ML-r2SCAN+U predicts that NiGeAsO6 (P-31c, No. 163) has a speed of sound (transverse waves) of 3.94 km/s.